Learned estimates of DFT results for known or invented materials.

ML-r2SCAN+rVV10 and r2SCAN run on BaCa2S3 (P3) finished: hole-polaron binding energy Eb = 92 meV
ML-r2SCAN+U+rVV10 run on orthorhombic Nd₂PO₅ (P2₁2₁2₁) (remark: 4f levels left out) finished: estimated Eg^dir = 3.84 eV
ML-DFT-r2SCAN run on orthorhombic Al₂InCu₈ (Imm2) finished: average volume per atom = 13.0 A^3/atom
ML-r2SCAN+rVV10 run on Pnma Ni2Si(001) on R-3m Sr3P2O8(0001) finished: interface dipole barrier = 3.19 eV
ML-r2SCAN+rVV10 run on orthorhombic Nb₆AlCl₁₄ (Cmce) finished: AU = 0.65
ML-r2SCAN shifted to the HSE06 gap run on monoclinic HgFrAs₃S₆ (P2₁/c) finished: static refractive index n(0) = 2.51
ML-r2SCAN+rVV10 with HSE06 band edges run on α-Mo₂HfO₈, vanadium substitutional on Hf (remark: further charges may be stable) finished: (0/1-) defect level below the bottom of the conduction band = 1.77 eV
ML-r2SCAN+rVV10 shifted to the HSE06 gap run on orthorhombic MgSrBaP₂ (Cmc2₁) finished: static electronic birefringence = 0.038
ML-DFT-r2SCAN run on tetragonal Ga₂Ce₂O (P4/mmm) finished: ε2 at 1.5 eV excluding the intraband (Drude) term = 21.7
ML-r2SCAN+U and HSE06 run on Mg6Ti2O9 (C2/m) finished: n_max − n_min = 0.109
ML-DFT-r2SCAN run on orthorhombic Ga₂MgCa₃ (Cmmm) finished: resistivity–mean free path product along the worst axis = 15.8 ×10⁻¹⁶ Ω m²
ML-r2SCAN + SOC run on triclinic Be₁₂H₉Cl₃N₂Sn (P1̄) finished: k-linear spin-splitting coefficient of the valence band = 0.0000 eV Å
ML-DFT-r2SCAN run on monoclinic Zn₃Pd₂Sc₂ (C2/m) finished: ε2 at 3 eV excluding the intraband (Drude) term = 9.7
ML-r2SCAN+rVV10 with HSE06 band edges run on Li3NbSe2S2 (Cmm2), S vacancy, in the growth that favours it most (remark: further charges may be stable) finished: E_form at the VBM (q = 0) = 2.78 eV
ML-DFT-r2SCAN run on Zr4RhGe3 (Pmm2) finished: average volume per atom = 18.8 A^3/atom
ML-r2SCAN+rVV10 run on C-terminated WC(0001)/Al(001) interface (remark: this method failed a lab check) finished: Young contact angle θY = 0 deg